Predictions of a model fitted to DFT for real and hypothetical materials

## ZrTiO4 (I4_1/a), interstitial hydrogen
ML-HSE06 hybrid DFT results
remark: further charges may be stable
charge-state transition level (0/−) referenced to the VBM: 4.48 eV

## RaZrAg2F12 (P6_322), (10-12) surface plane
ML-r2SCAN meta-GGA results
E_vac − E_VBM: 8.70 eV

## Tl2LaTi2NbO3F12 (Cc)
ML-r2SCANh results
total (electronic + ionic) dielectric constant: 21.5

## TbMg(111) (Pm-3m) contact on AgScO2(01-12) (R-3m)
ML-r2SCAN+rVV10 with HSE06 band edges results
remark: this method failed a lab check; 4f levels left out
n-type Schottky barrier: 0.73 eV

## Cr(110) in contact with Ta-ended Ta2B(001)
ML-r2SCAN+rVV10 results
remark: this method failed a lab check
work of separation: 4.64 J/m2

## Mn2Pd5 (P-1), (10-1) surface plane
ML-DFT (PBEsol) results
workfunction: 4.63 eV

## MgZnPtO4 (Imma)
ML-r2SCAN meta-GGA results
shear modulus: 65 GPa

## Sc2NiCu (Pm-3m)
ML-r2SCAN meta-GGA results
plasma frequency ωp: 5.89 eV